Approximate values from a learned model for possibly hypothetical materials (not first-principles results).

Calculations on Pd and Fr on each other's sites in Fr4PdSi2O7 (space group P-1) (charge: 0) with ML-r2SCAN+U yield an energy to exchange two nearby atoms of 2.71 eV.